Calculated results with some random noise added

anatase TiO2, diffusion of the Sr_Ti-V_Ti complex, charge state -6
functional: approximate r2SCAN
remark: The guest and the vacancy have formal charges of one sign, so they may repel, and be kept together only by the definition
migration barrier (along [1 0 0]): 2.14 eV

hafnium zirconium oxide (HfZrO4) [No. 7], defect pair of a fluorine substitutional on oxygen and a magnesium substitutional on hafnium (FO–MgHf), modeled as an ordered alloy
functional: approximate HSE06
binding energy (positive if they attract) (F_O(+1) + Mg_Hf(-2) → F_O–Mg_Hf(-1)): 0.72 eV

diamond (C), defect pair of substitutional silicon and the hydrogen interstitial (Si_C–H_i)
functional: approximate HSE06
remark: Si_C–H_i(0) is lower with its parts further apart
transition level below conduction band (0/-1): 1.93 eV

baddeleyite-type HfO2, defect pair of an aluminum substitutional on hafnium and a nitrogen substitutional on oxygen (AlHf–NO)
functional: approximate HSE06
binding energy (positive if they attract) (Al_Hf(-1) + N_O(-1) → Al_Hf–N_O(-2)): -0.8 eV

wurtzite GaN, defect pair of a boron substitutional on gallium and an iron substitutional on gallium (BGa–FeGa)
functional: approximate HSE06
binding energy (positive if they attract) (Fermi level at mid-gap): -0.03 eV

calcium fluoride (CaF2) [No. 225], defect pair of a missing calcium atom and a missing fluorine atom (VCa–VF)
functional: approximate HSE06
binding energy (positive if they attract) (v_Ca(-1) + v_F(+1) → v_Ca–v_F(0)): 1.32 eV

θ-Al2O3 [C2/m], Si on Al's site next to a vacancy of O
functional: approximate HSE06
remark: Si_Al–v_O(-4) can rearrange into a lower defect; some electrons of Si_Al–v_O(-4) may be the host's own; Si_Al–v_O(-4) may not be converged
binding energy (positive if they attract) (Fermi level at the conduction band's bottom): 1.26 eV

4H-SiC [P63mc], Al on Si's site next to interstitial C
functional: approximate HSE06
binding energy (positive if they attract) (Fermi level at the valence band's top): 1.56 eV

hexagonal La2O3 [No. 164], defect pair of an aluminum substitutional on lanthanum and an yttrium substitutional on lanthanum (AlLa–YLa)
functional: approximate HSE06
binding energy (positive if they attract) (Fermi level at mid-gap): 0.27 eV

beta-Ga2O3 [C2/m], N on O's site next to a vacancy of O
functional: approximate HSE06
transition level above valence band (+1/-1): 3.15 eV

β-Si3N4, defect pair of a boron substitutional on silicon and an oxygen substitutional on nitrogen (BSi–ON)
functional: approximate HSE06
remark: the host may rearrange around O_N(0)
binding energy (positive if they attract) (between neutral defects): 5.32 eV

cubic In2O3, defect pair of a zirconium substitutional on indium and the fluorine interstitial (Zr_In–F_i)
functional: approximate HSE06
remark: F_i(+1) can rearrange into a lower defect; F_i can rearrange into a lower defect
binding energy (positive if they attract) (Fermi level at the host's own trapped hole's level): 0.43 eV

SiO2 [P3221], Cu migration by the interstitial mechanism, α-quartz, charge +1
functional: approximate r2SCAN
migration barrier (along [0 0 1]): 0.27 eV

zinc blende ZnSe, interstitial tungsten (W_i) diffusion, charge state +3, unpaired electrons: 3
functional: approximate r2SCAN
migration barrier (in all three dimensions): 1.69 eV

2H-WSe2 [P63/mmc], vacancy of W next to interstitial H
functional: approximate HSE06
binding energy (positive if they attract) (v_W(-2) + H_i(+1) → v_W–H_i(-1)): 1.36 eV

alpha-quartz GeO2 [No. 152], defect pair of a phosphorus substitutional on germanium and a missing germanium atom (PGe–VGe)
functional: approximate HSE06
remark: P_Ge–v_Ge(-3) may not be converged; P_Ge–v_Ge can rearrange into a lower defect; the host may rearrange around P_Ge(-1); v_Ge(-4) may not be converged; v_Ge can rearrange into a lower defect
binding energy (positive if they attract) (Fermi level at the conduction band's bottom): 2.32 eV

zinc blende GaAs, defect pair of a boron substitutional on gallium and a magnesium substitutional on gallium (BGa–MgGa)
functional: approximate HSE06
binding energy (positive if they attract) (B_Ga(0) + Mg_Ga(-1) → B_Ga–Mg_Ga(-1)): 0.21 eV

antiferrodistortive SrTiO3, defect pair of an aluminum substitutional on titanium and a scandium substitutional on titanium (AlTi–ScTi)
functional: approximate HSE06
remark: sensitive to the host's soft mode; the perfect host can distort, which the reference lacks; the host may rearrange around Al_Ti–Sc_Ti(0)
transition level above valence band (0/-2): 0.77 eV

indium gallium zinc oxide (InGaZnO4) [No. 10], defect pair of a tungsten substitutional on indium and a missing indium atom (WIn–VIn), modeled as an ordered alloy
functional: approximate HSE06
remark: W_In(+3) may not be converged
binding energy (positive if they attract) (W_In(+3) + v_In(-2) → W_In–v_In(+1)): 2.75 eV

zinc blende ZnS, diffusion of the Sc_Zn-V_Zn complex, charge state -1
functional: approximate HSE06
migration barrier (in all three dimensions): 1.65 eV

zinc blende BN, interstitial germanium (Ge_i) diffusion, charge state +2
functional: approximate r2SCAN
migration barrier (in all three dimensions): 5.06 eV

cubic InP [No. 216], defect pair of a tin substitutional on indium and the hydrogen interstitial (Sn_In–H_i)
functional: approximate HSE06
binding energy (positive if they attract) (between neutral defects): 1.02 eV

C-type Y2O3, defect pair of a zirconium substitutional on yttrium and a missing oxygen atom (ZrY–VO)
functional: approximate HSE06
remark: at or just beyond a band edge in HSE06
transition level above valence band (-2/-3): 5.95 eV

diamond cubic Si, defect pair of substitutional antimony and a native silicon interstitial (Sb_Si–Si_i)
functional: approximate HSE06
remark: Sb_Si–Si_i(+1) is lower with its parts further apart
binding energy (positive if they attract) (Sb_Si(+1) + Si_i(0) → Sb_Si–Si_i(+1)): 0.41 eV

wurtzite AlN [P63mc], interstitial H next to interstitial N
functional: approximate HSE06
transition level above valence band (0/-2): 4.72 eV

cuprite Cu2O, interstitial gallium (Ga_i) diffusion, charge state +1
functional: approximate r2SCAN
migration barrier (in all three dimensions): 0.35 eV

Ge [Fd-3m], Ta migration by the interstitial mechanism, diamond-cubic, charge +1, unpaired electrons: 2
functional: approximate r2SCAN
migration barrier (in all three dimensions): 0.6 eV

zincite (ZnO), defect pair of a chlorine substitutional on oxygen and a silicon substitutional on zinc (ClO–SiZn)
functional: approximate HSE06
binding energy (positive if they attract) (Fermi level at the conduction band's bottom): -1.01 eV

monoclinic ZrO2, defect pair of a calcium substitutional on zirconium and a calcium substitutional on zirconium (CaZr–CaZr)
functional: approximate HSE06
remark: the host may rearrange around Ca_Zr–Ca_Zr(+1); a lower state of Ca_Zr–Ca_Zr(+1) may be missing; the host may rearrange around Ca_Zr(0)
binding energy (positive if they attract) (Ca_Zr(0) + Ca_Zr(0) + h⁺ → Ca_Zr–Ca_Zr(+1)): 0.49 eV

zinc blende GaP, defect pair of an oxygen substitutional on phosphorus and a tellurium substitutional on phosphorus (OP–TeP)
functional: approximate HSE06
remark: the host may rearrange around O_P–Te_P(0)
binding energy (positive if they attract) (O_P(-1) + Te_P(+1) → O_P–Te_P(0)): 0.74 eV

rhombohedral YOF, interstitial platinum (Pt_i) diffusion, charge state 0
functional: approximate r2SCAN
migration barrier (within the (0 0 1) plane): 1.73 eV

WS2 [P63/mmc], Mo migration by the interstitial mechanism, bulk 2H, charge +1, unpaired electrons: 5
functional: approximate HSE06
remark: r2SCAN's barrier changed by -0.10 eV from the smaller supercell to the larger, so it may not be converged in the cell's size
migration barrier (within the (0 0 1) plane): 0.64 eV